Surrogate-model predictions

{"compound": "HoTl(111) on a Nb₃B₂(111) substrate", "method": "ML-r2SCAN+rVV10", "work of separation [J/m²]": 3.3}